Surrogate-model predictions

{"formula": "Ca(111) on B-ended Ta2B(001) (CuAl2 structure)", "xc": "estimated r²SCAN+rVV10", "remark": "this method has passed no lab check, and failed one on pairs that react", "interfacial work of separation [J/m^2]": 2.46}
{"formula": "ScRh3(111) (Pm-3m) on top of Pd(110) (Fm-3m)", "xc": "estimated r²SCAN+rVV10", "interfacial work of separation [J/m^2]": 3.71}